Estimates, from a fitted model

Columns: ML-estimated volume per atom [Å³]; ML-estimated Debye temperature [K]
DyGa₃Fe₄O₁₂ 10.42 560
OIrSi 12.52 450
LaPt₂As₂ 18.99 240
FeClO₂F₄ 14.05 250
MnBiPO 19.04 200
monoclinic DyAs₃H₆O₆ (space group C2/m, No. 12) 12.37 280
Rb2.1K0.9Bi 43.8 130
VP₀.₄As₀.₆O₄ 12.16 430
Na2VS2OF5 15.73 260
Pd₄LaEu 19.60 210
Zr₃P₃Pt₄ 15.84 280
BaSiP₂O₈ 12.44 520
BiCaO₃ 14.32 370
TiAg₂In 17.82 220
cubic GaMn₃O (space group Pm3̄m, No. 221) 12.56 390
Te₄H₉PO₃NF 14.77 200
O0.15C2.85IF2 17.28 160
C₄CuH₆N₆Na₂S₄ 13.95 270
B₂Te₃O₉ 13.21 310
VH₈C₂N₅O₄ 9.33 320
CeNaGeS₄ 23.9 260
Na2SrCl4 26.0 260
In₃Ta₂O₁₁ 12.08 450
TeB₃Se₈ 23.8 180
EuCeKH₂O₂ 16.58 290
Ti₀.₇₂Hf₀.₂₈H₂ 7.70 450
Pb₂V₂MnS₈ 21.8 210
Zn2NiAu 13.70 250
ReCr₇Mg₃ 14.56 440
V₃RbTi₂O₁₂ 14.22 430
In₇La₄Si₆ 24.1 260
Ga₃Zr₃Tm₂ 21.5 300